Approximate values: calculated results with some random noise added.

The approximate hybrid DFT (HSE06) prediction for the segregation energy (from the interior of GaN) of interfacial Mg occupying Al or Ga lattice sites in the Al0.25Ga0.75N/GaN(0001) heterostructure (2.85×10¹⁴ cm⁻²) is about -0.07 eV.
Within approximate hybrid DFT (HSE06), the transition level above valence band (+2/0) for an oxygen divacancy in hexagonal germania (remark: v_O–v_O(+2) may not be converged) comes to about 2.8 eV.
For the binding energy (positive if they attract) (Ga_Sn(-1) + Ga_Sn(-1) → Ga_Sn–Ga_Sn(-2)) of a substitutional gallium impurity at the tin site paired with a substitutional gallium impurity at the tin site in rutile stannic oxide (P42/mnm, #136), approximate DFT (r2SCAN) yields -0.76 eV.
Question: For a substitutional titanium impurity at the magnesium site in rock-salt magnesia, what is the transition level below conduction band (+2/+1) in approximate hybrid DFT (HSE06)? Answer: 3.47 eV.
[approximate DFT (r2SCAN)] The vacancy formation energy for diffusion of the Ru_Ta-Vac_Ta complex in bcc tantalum metal (Im-3m, #229) is 2.73 eV.
The approximate hybrid DFT (HSE06) result for the metastable transition level above valence band (-2/-3) of a substitutional tantalum impurity at the hafnium site paired with a substitutional zirconium impurity at the hafnium site in orthorhombic hafnia (HfO2) (Pca21, #29) is 5.6 eV.
For a substitutional sulfur impurity at the oxygen site paired with a vacant hafnium site in monoclinic hafnia (remark: S_O–v_Hf can rearrange into a lower defect; the host may rearrange around v_Hf(-2)), the approximate hybrid DFT (HSE06) binding energy (positive if they attract) (S_O(0) + v_Hf(-2) → S_O–v_Hf(-2)) is 4.59 eV.
Turning to interfacial Be occupying Al or Ga lattice sites in the Al0.25Ga0.75N/GaN(0001) heterostructure (2.85×10¹⁴ cm⁻²), the approximate DFT (r2SCAN) segregation energy (from the interior of Al0.25Ga0.75N) amounts to 0.0 eV.
Modelling SrHf0.5Ge0.5O3/SrSnO3, pseudomorphic on SrHf0.5Ge0.5O3(001) with approximate dielectric-dependent hybrid + spin-orbit coupling, one finds that the hole barrier from the first layer into the second is 0.53 eV.
Modelling diffusion of the Se_Ge-Vac_Ge complex in diamond-cubic germanium (Fd-3m, #227, 2- charge state) with approximate hybrid DFT (HSE06), one finds that the top of the highest hop in which the guest moves is 0.8 eV.
The approximate DFT (r2SCAN) result for the segregation energy (from the interior of GaAs) of interfacial Zn occupying Al or Ga lattice sites in the Al0.5Ga0.5As/GaAs(001) heterostructure (1.56×10¹⁴ cm⁻²) is 0.05 eV.
In this work, the transition level above valence band (+1/-1) for Si on Hf's site next to Ta on Hf's site in HfZrO4 (Pc, an ordered alloy) at the approximate DFT (r2SCAN) level is about 3.9 eV.
According to approximate DFT (r2SCAN), the transition level above valence band (-2/-4) for a substitutional germanium impurity at the silicon site paired with a substitutional magnesium impurity at the silicon site in β-silicon nitride (remark: Ge_Si–Mg_Si(-2) is lower with its parts further apart; Ge_Si–Mg_Si(-4) has rearranged away from the named sites; some electrons of Ge_Si–Mg_Si(-4) may be the host's own; Ge_Si–Mg_Si(-4) may not be converged) equals about 4.66 eV.
Result for a SiH/PdSe2 van der Waals heterostructure (remark: this method failed a lab check: barrier for holes), approximate r2SCAN+rVV10 with HSE06 band edges level, hole barrier from the lower sheet into the upper: -0.58 eV.
The approximate DFT (r2SCAN) value of the migration barrier (in all three dimensions) for H_i diffusion in diamond-cubic carbon (Fd-3m, #227, 1- charge state) is about 2.74 eV.
With exchange and correlation described by approximate hybrid DFT (HSE06), the metastable transition level below conduction band (+1/0) for a substitutional carbon impurity at the boron site paired with a substitutional silicon impurity at the boron site in c-boron nitride is about 2.20 eV.
Turning to a BiOI/WSi2N4 van der Waals heterostructure (remark: this method failed a lab check: barrier for holes), the approximate r2SCAN+rVV10 with HSE06 band edges hole barrier from the lower sheet into the upper amounts to 1.59 eV.
With the approximate DFT (r2SCAN) functional, the binding energy (positive if they attract) (Be_Ga(-1) + Mn_Ga(+1) → Be_Ga–Mn_Ga(0)) for a substitutional beryllium impurity at the gallium site paired with a substitutional manganese impurity at the gallium site in hexagonal gallium(III) nitride works out to 0.77 eV.
